Surrogate-model predictions for known or invented materials (not first-principles results):

- Pb3Be3(SeO6)(PO4)2 in P21/m: ML-r²SCAN (remark: without LO-TO splitting) maximum zone-center phonon frequency (no LO-TO splitting) 1182 cm-1
- monolayer MoTe$_{2}$ contacted by AuAl$_{2}$(111): ML-r2SCAN+rVV10 with HSE06 band edges (remark: this method failed a lab check) n-SBH 0.54 eV
- YAu on AlN(10$\bar{1}$0): ML-r2SCAN with HSE06 band edges (remark: this method failed a lab check) n-SBH 2.58 eV
- NdPb3C in Pm-3m: ML-r²SCAN Drude plasma frequency 4.96 eV
- C5 Mg2 Ni15 Sb3 in P6$_{3}$/mmc, No. 194: ML-r2SCAN+rVV10 heat of formation -0.05 eV per atom
- interface of β-Ga$_{0.5}$Al$_{1.5}$O$_{3}$ with β-Ga$_{1.25}$Al$_{0.75}$O$_{3}$ on a (001) β-AlIn$_{0.25}$Ga$_{0.75}$O$_{3}$ substrate: an ML model of a dielectric-dependent hybrid with spin–orbit coupling (remark: this method failed a lab check) valence band discontinuity ΔE$_{v}$ (positive if higher in the first layer) -0.22 eV
- rhombohedral Sb$_{2}$Te$_{3}$(0001) with an orthorhombic HfGeTe$_{4}$(010) overlayer: ML-r2SCAN+rVV10 with HSE06 band edges valence band discontinuity ΔE$_{v}$ (positive if higher in the film) 0.10 eV
- Al1 Sc2 Te5 Th1 in Immm, No. 71, neutral tellurium vacancy, Te-rich conditions: ML-r²SCAN E$_{f}$ 2.92 eV
- As8 Ca8 K1 Rb7 in P6$_{3}$/mmc, No. 194: ML-r2SCAN+rVV10 CBM effective mass 0.250 m₀
- Cs4 Pb1 Sn1 Zn2 in Amm2, No. 38: ML-r²SCAN G-modulus 5.8 GPa
- C4 Hf3 Zr1 in Pm$\bar{3}$m, No. 221, neutral carbon vacancy, C-rich conditions: ML-PBEsol E$_{f}$ 1.23 eV
- amorphous Si52Zn24Fe18Ge6 oxide: ML-r2SCAN+rVV10 (remark: a learned potential made the glass) Young's modulus of elasticity 67 GPa
- glassy Al$_{22.5}$Sc$_{10.6}$Sr$_{9.3}$O$_{54.7}$N$_{2.9}$: ML-HSE06 (remark: a learned potential made the glass) predicted E$_{g}$ including tail states 4.54 eV
- Al1 In5 O4 in C2/m, No. 12: ML-r²SCAN predicted VBM–CBM gap 0.00 eV
- CH7F5N6O2S in P-1: ML-r2SCAN+rVV10 CBM effective mass 8.3 m₀
- LaHP2O7·3H2O in Aea2, (010) surface, from the bulk band edges: ML-r²SCAN VBM depth below vacuum 7.77 eV
- Ir1 Mn1 Si1 in Pnma, No. 62, (210) slab: an ML model of the study of adsorption in HSE06+D4 (starting from r2SCAN's structures) E$_{ads}$ of OH (HSE06+D4) -0.76 eV
- Cu2ZrGa in P63/mmc, (10-12) surface: ML-PBEsol E$_{vac}$ − E$_{F}$ 4.08 eV
- interface of PbHfO$_{3}$ with YLu$_{0.5}$Sc$_{0.5}$O$_{3}$ on a (001) PbSnO$_{3}$ substrate: an ML model of a dielectric-dependent hybrid with spin–orbit coupling (remark: this method failed a lab check) conduction band discontinuity ΔE$_{c}$ (positive if higher in the second layer) 2.74 eV
- Ga1 Ir1 Sr4 in P1, No. 1, (012) slab: ML-r²SCAN E$_{vac}$ − E$_{F}$ 2.53 eV
- Au1 Ga3 Li3 O4 Rb1 in I$\bar{4}$m2, No. 119: ML-r²SCAN (remark: without LO-TO splitting) maximum zone-center phonon frequency (no LO-TO splitting) 704 cm-1
- monolayer WSSe (Se side down) contacted by NiTe$_{2}$: ML-r2SCAN+rVV10 unrelaxed interfacial cleavage energy 0.30 J/m²
- O8 Sr1 Tc2 in P$\bar{3}$m1, No. 164: ML-r2SCAN+rVV10 heat of formation -1.99 eV per atom
- amorphous Li54Sc46 oxynitride with 16% N: ML-r²SCAN (remark: a learned potential made the glass) predicted E$_{g}$ including tail states 2.90 eV